{"formula": "amorphous SiO2/HfO2 with an oxide layer of 75% Dy and 25% Ce", "xc": "ML-DFT-r2SCAN", "remark": "a learned potential made the glass; this method failed a lab check; the HfO2 is largely crystalline", "Vt shift [V]": -0.437}
{"formula": "a-SiO2/a-HfO2 (oxide layer: 75% Gd + 25% Ce)", "xc": "ML-DFT-r2SCAN", "remark": "a learned potential made the glass; this method failed a lab check; the HfO2 is largely crystalline", "Vt shift [V]": -0.478}
{"formula": "a-SiO2/a-HfO2 (oxide layer: 50% In + 50% Na)", "xc": "ML-DFT-r2SCAN", "remark": "a learned potential made the glass; this method failed a lab check; the HfO2 is largely crystalline", "Vt shift [V]": -0.976}
{"formula": "amorphous SiO2/HfO2 with an oxide layer of 50% La and 50% Pa", "xc": "ML-DFT-r2SCAN", "remark": "a learned potential made the glass; this method failed a lab check; the HfO2 is largely crystalline", "Vt shift [V]": -0.347}
{"formula": "a-SiO2/a-HfO2 (oxide layer: 75% Ag + 25% V)", "xc": "ML-DFT-r2SCAN", "remark": "a learned potential made the glass; this method failed a lab check; the HfO2 is largely crystalline", "Vt shift [V]": -0.843}
{"formula": "amorphous SiO2/HfO2 with an oxide layer of 50% Ga and 50% Y", "xc": "ML-DFT-r2SCAN", "remark": "a learned potential made the glass; this method failed a lab check; the HfO2 is largely crystalline", "Vt shift [V]": -0.173}
{"formula": "a-SiO2/a-HfO2 (oxide layer: 75% Sr + 25% Ti)", "xc": "ML-DFT-r2SCAN", "remark": "a learned potential made the glass; this method failed a lab check; the HfO2 is largely crystalline", "Vt shift [V]": -0.921}
{"formula": "a-SiO2/a-HfO2 (oxide layer: 75% Ti + 25% Al)", "xc": "ML-DFT-r2SCAN", "remark": "a learned potential made the glass; this method failed a lab check; the HfO2 is largely crystalline", "Vt shift [V]": 0.006}
{"formula": "a-SiO2/a-HfO2 (oxide layer: 50% Ga + 50% Ce)", "xc": "ML-DFT-r2SCAN", "remark": "a learned potential made the glass; this method failed a lab check; the HfO2 is largely crystalline", "Vt shift [V]": -0.281}
{"formula": "a-SiO2/a-HfO2 (oxide layer: 50% Nb + 50% Sr)", "xc": "ML-DFT-r2SCAN", "remark": "a learned potential made the glass; this method failed a lab check; the HfO2 is largely crystalline", "Vt shift [V]": -0.678}
{"formula": "a-SiO2/(Al,Ti)Ox/a-HfO2 (interlayer with Al:Ti = 50:50 and 3.6×10¹⁴ cations cm⁻²)", "xc": "ML-DFT-r2SCAN", "remark": "a learned potential made the glass; this method failed a lab check; the HfO2 is largely crystalline", "Vt shift [V]": 0.081}
{"formula": "amorphous SiO2/HfO2 with an oxide layer of Gd, at 10.9×10¹⁴ cations/cm²", "xc": "ML-DFT-r2SCAN", "remark": "a learned potential made the glass; this method failed a lab check; the HfO2 is largely crystalline", "Vt shift [V]": -0.446}
{"formula": "amorphous SiO2/HfO2 gate stack with 3.6×10¹⁴ cations/cm² in its PO_x dipole layer", "xc": "ML-DFT-r2SCAN", "remark": "a learned potential made the glass; this method failed a lab check; the HfO2 is largely crystalline", "Vt shift [V]": -0.478}
{"formula": "a-SiO2/a-HfO2 (oxide layer: 50% Sc + 50% Ta)", "xc": "ML-DFT-r2SCAN", "remark": "a learned potential made the glass; this method failed a lab check; the HfO2 is largely crystalline", "Vt shift [V]": -0.094}
{"formula": "amorphous SiO2/HfO2 with an oxide layer of 50% Pa and 50% La", "xc": "ML-DFT-r2SCAN", "remark": "a learned potential made the glass; this method failed a lab check; the HfO2 is largely crystalline", "Vt shift [V]": -0.348}
{"formula": "a-SiO2/a-HfO2 (oxide layer: 75% B + 25% Al)", "xc": "ML-DFT-r2SCAN", "remark": "a learned potential made the glass; this method failed a lab check; the HfO2 is largely crystalline", "Vt shift [V]": -0.107}